Approximate values: calculated results with some random noise added.

Turning to migration of the Mn interstitial in rhombohedral yttrium oxyfluoride (doubly positive, unpaired electrons: 5) (remark: In r2SCAN the search met a form with two or more host atoms on other elements' sites, 2.6 eV under the path's top), the approximate r²SCAN upper bound on the migration barrier (in all three dimensions) amounts to 2.97 eV.
Next is migration of the Hf interstitial in rhombohedral yttrium oxyfluoride (net charge +4) (remark: r2SCAN's barrier changed by +0.34 eV from the smaller supercell to the larger, so it may not be converged in the cell's size; In r2SCAN the search met a form with two or more host atoms on other elements' sites, 3.1 eV under the path's top; The lowest form's or the saddle's largest moves, in the smaller cell and then in HSE06, add up to over 0.8 Å, so HSE06's value is less sure), where approximate r²SCAN puts the upper bound on the migration barrier (in all three dimensions) at 4.80 eV.
The approximate r²SCAN result for the upper bound on the migration barrier (in all three dimensions) of Br migration by the interstitial mechanism in HfSiO4 (I41/amd, zircon-type, charge +1) is 1.03 eV.
Next is Si migration by the interstitial mechanism in YF3 (Pnma, orthorhombic, charge 0), where approximate r²SCAN puts the upper bound on the migration barrier (in all three dimensions) at 1.0 eV.
Approximate r²SCAN | migration of the B interstitial in rutile germanium dioxide (triply positive) | upper bound on the migration barrier (in all three dimensions) | about 2.28 eV
Q: What is the approximate r²SCAN upper bound on the migration barrier (within the (0 1 0) plane) for migration of the La interstitial in ordered ferroelectric HZO (triply positive) (remark: r2SCAN's barrier changed by -0.43 eV from the smaller supercell to the larger, so it may not be converged in the cell's size; In r2SCAN a form with the displaced host atom further from the guest, or the host further rearranged, lies up to 0.4 eV below the lowest compact form; The r2SCAN search in 96 sites also met a path whose top is at only about 2.9 eV; The lowest form's or the saddle's largest moves, in the smaller cell and then in HSE06, add up to over 0.8 Å, so HSE06's value is less sure)? A: 3.43 eV.
We consider Be migration by the vacancy mechanism in Al2O3 (C2/m, θ-phase, on Al's site, paired with a vacancy of Al, charge -4) (remark: The guest and the vacancy have formal charges of one sign, so they may repel, and be kept together only by the definition), for which the approximate r²SCAN upper bound on the migration barrier (within the (1 0 0) plane) is about 2.76 eV.
Method: approximate r²SCAN; property: upper bound on the migration barrier (in all three dimensions); structure: Zn migration by the interstitial mechanism in YF3 (Pnma, orthorhombic, charge +2); value: about 1.70 eV.
Going by approximate r²SCAN, the upper bound on the migration barrier (in all three dimensions) for migration of the Fe interstitial in wurtzite aluminum nitride (doubly positive) (remark: At the highest saddle the closed shell isn't the lowest electronic state; If the spin changes on the way, to 4 unpaired electrons, the barrier in r2SCAN could be as low as 1.30 eV; In HSE06 the form with 4 unpaired electrons is 0.10 eV lower, and its own barrier is 1.11 eV; If the spin changes on the way, to 2 unpaired electrons, the barrier in r2SCAN in the smaller cell could be as low as 1.97 eV) should be 4.01 eV.
Question: For migration of the Si interstitial in polar orthorhombic hafnium oxide (net charge +4), what is the upper bound on the migration barrier (within the (0 1 0) plane) in approximate r²SCAN? Answer: 2.47 eV.
In this work, the upper bound on the migration barrier (in all three dimensions) for Be migration by the vacancy mechanism in YOF (R-3m, rhombohedral, on Y's site, paired with a vacancy of Y, charge -4) (remark: The guest and the vacancy have formal charges of one sign, so they may repel, and be kept together only by the definition; The lowest form's or the saddle's largest moves, in the smaller cell and then in HSE06, add up to over 0.8 Å, so HSE06's value is less sure) at the approximate r²SCAN level is 3.30 eV.
With approximate r²SCAN, the upper bound on the migration barrier (within the (0 1 0) plane) for migration of the Zr interstitial in monoclinic hafnium oxide (doubly positive) is about 2.67 eV.
The upper bound on the migration barrier (in all three dimensions) that approximate r²SCAN assigns to Ti migration by the interstitial mechanism in ZrSiO4 (I41/amd, zircon-type, charge +2, unpaired electrons: 2) is 3.0 eV.
Using approximate r²SCAN, we find that the upper bound on the migration barrier (in all three dimensions) for migration of the Ni interstitial in hexagonal lanthanum oxide (net charge 0) is about 0.72 eV.
For Na migration by the interstitial mechanism in InGaZnO4 (P2/m, ordered crystalline, charge +1), approximate r²SCAN gives the upper bound on the migration barrier (within the (0 0 1) plane) as 1.2 eV.
The entry for migration of the Si interstitial in polar orthorhombic hafnium oxide (net charge +4) records the approximate r²SCAN upper bound on the migration barrier (in all three dimensions) as 3.84 eV.
For Si migration by the interstitial mechanism in Ga2O3 (C2/m, β-phase, charge +4) (remark: In r2SCAN a form with the displaced host atom further from the guest, or the host further rearranged, lies up to 0.2 eV below the lowest compact form), the upper bound on the migration barrier (in all three dimensions) at the approximate r²SCAN level of theory is 2.89 eV.
